Approximate values from a learned model (not simulated directly).

1. Mn4PdO4(TeO3)Cl2 in P21/m: ML-r2SCAN+U+rVV10 and HSE06 integrated molar absorption coefficient of the strongest IR band 1245 km/mol
2. MnPS₃ (manganese phosphorus trisulfide) in No. 162: ML-PBEsol+U integrated molar absorption coefficient of the strongest IR band 885 km/mol
3. Al₄Bi₂Se₃S₆ in No. 1: ML-r2SCAN+rVV10 and r2SCAN integrated molar absorption coefficient of the strongest IR band 1009 km/mol
4. Ca₂Zn(AsO₄)₂ in No. 12: ML-r2SCAN and HSE06 integrated molar absorption coefficient of the strongest IR band 1151 km/mol
5. ZnFe₂SiMo₂O₁₀ in No. 12: ML-r2SCAN+U and HSE06 integrated molar absorption coefficient of the strongest IR band 2205 km/mol
6. NiTi₄(PO₄)₆ in No. 148: ML-r2SCAN+U and HSE06 integrated molar absorption coefficient of the strongest IR band 11768 km/mol
7. Rb₃Ti₂Ag₃As₂O₁₄ in No. 9: ML-PBEsol+U integrated molar absorption coefficient of the strongest IR band 2418 km/mol
8. BaAg₂NiF₆ in No. 14: ML-r2SCAN+U and HSE06 integrated molar absorption coefficient of the strongest IR band 300 km/mol